# Machine-learning estimates for materials that may not exist (not simulated directly)

1. W(110) on Zr-terminated ZrB<sub>2</sub>(0001): ML-r²SCAN+rVV10 (remark: this method failed a lab check) work of separation 5.08 J/m²
2. Sn(100) on WO3(010) (monoclinic tungsten trioxide structure): ML-r²SCAN+rVV10 (remark: this method failed a lab check) work of separation 0.53 J/m²
3. Sr(001) on NbSi<sub>2</sub>(11−21): ML-r²SCAN+rVV10 (remark: this method failed a lab check) work of separation 1.63 J/m²
4. Ga(010) on Ga-terminated Ti<sub>2</sub>GaC(0001): ML-r²SCAN+rVV10 (remark: this method failed a lab check) work of separation 2.11 J/m²
5. Ta(110) on TaN-terminated tungsten carbide-type TaN(10−11): ML-r²SCAN+rVV10 (remark: this method failed a lab check) work of separation 4.25 J/m²
6. Ir(111) on ZnO(11−20): ML-r²SCAN+rVV10 (remark: this method failed a lab check) work of separation 1.59 J/m²
7. K(110) on LiCl(110): ML-r²SCAN+rVV10 (remark: this method failed a lab check) work of separation 0.19 J/m²
8. Sb(0001) on V-terminated V<sub>3</sub>Si(111): ML-r²SCAN+rVV10 (remark: this method failed a lab check) work of separation 2.24 J/m²
9. Pb(001) on Ti<sub>2</sub>N(110): ML-r²SCAN+rVV10 (remark: this method failed a lab check) work of separation 2.22 J/m²
10. Be(0001) on B-ended ScB2(0001) (aluminium diboride structure): ML-r²SCAN+rVV10 (remark: this method failed a lab check) work of separation 4.27 J/m²
11. Mo(110) on Mo-terminated MoB<sub>2</sub>(0001): ML-r²SCAN+rVV10 (remark: this method failed a lab check) work of separation 5.64 J/m²
12. Co(0001) on ReO<sub>3</sub>(110): ML-r²SCAN+rVV10 (remark: this method failed a lab check) work of separation 1.41 J/m²
13. Ti(0001) on LiYF<sub>4</sub>(101): ML-r²SCAN+rVV10 (remark: this method failed a lab check) work of separation 1.02 J/m²
14. Ru(0001) on Pd2Si(10−11) (Fe2P structure): ML-r²SCAN+rVV10 (remark: this method failed a lab check) work of separation 3.53 J/m²
15. Fe(110) on bixbyite-type In<sub>2</sub>O<sub>3</sub>(110): ML-r²SCAN+rVV10 (remark: this method failed a lab check) work of separation 2.32 J/m²
16. Zn(0001) on GeO2(110) (rutile structure): ML-r²SCAN+rVV10 (remark: this method failed a lab check) work of separation 0.81 J/m²
17. Ir(001) on Ta2Si(101) (CuAl2 structure): ML-r²SCAN+rVV10 (remark: this method failed a lab check) work of separation 5.85 J/m²
18. In(101) on quartz-type GeO<sub>2</sub>(0001): ML-r²SCAN+rVV10 (remark: this method failed a lab check) work of separation 0.31 J/m²
19. NiAl(110) on CdF2(110) (fluorite structure): ML-r²SCAN+rVV10 (remark: this method failed a lab check) work of separation 1.37 J/m²
20. Bi(0001) on ZrO2(100) (polar orthorhombic hafnia structure): ML-r²SCAN+rVV10 (remark: this method failed a lab check) work of separation 0.37 J/m²
21. Fe(110) on YF3(010) (β-YF3 structure): ML-r²SCAN+rVV10 (remark: this method failed a lab check) work of separation 0.56 J/m²
22. CuAu(101) on B-ended TaB2(0001) (aluminium diboride structure): ML-r²SCAN+rVV10 (remark: this method failed a lab check) work of separation 2.57 J/m²
23. Mo(110) on SnO2(101) (rutile structure): ML-r²SCAN+rVV10 (remark: this method failed a lab check) work of separation 3.64 J/m²
24. Ta(110) on TiSi(210) (FeB structure): ML-r²SCAN+rVV10 (remark: this method failed a lab check) work of separation 4.02 J/m²
25. Pt<sub>3</sub>Sn(111) on YTaO<sub>4</sub>(−111): ML-r²SCAN+rVV10 (remark: this method failed a lab check) work of separation 0.86 J/m²
26. La(001) on rutile-type SiO<sub>2</sub>(100): ML-r²SCAN+rVV10 (remark: this method failed a lab check) work of separation 0.93 J/m²
27. Pb(001) on MoO<sub>2</sub>(100): ML-r²SCAN+rVV10 (remark: this method failed a lab check) work of separation 0.68 J/m²
28. Ni(001) on Ta<sub>3</sub>N<sub>5</sub>(110): ML-r²SCAN+rVV10 (remark: this method failed a lab check) work of separation 2.42 J/m²
29. Fe(110) on Sr-ended SrHfO3(101) (orthorhombic perovskite structure): ML-r²SCAN+rVV10 (remark: this method failed a lab check) work of separation 1.35 J/m²
30. CuAu(101) on HfO2(100) (polar orthorhombic hafnia structure): ML-r²SCAN+rVV10 (remark: this method failed a lab check) work of separation 0.86 J/m²
31. Na(110) on K-ended KMgF3(001) (cubic perovskite structure): ML-r²SCAN+rVV10 (remark: this method failed a lab check) work of separation 0.19 J/m²
32. CuAu(101) on NaTaO3(010) (orthorhombic perovskite structure): ML-r²SCAN+rVV10 (remark: this method failed a lab check) work of separation 0.59 J/m²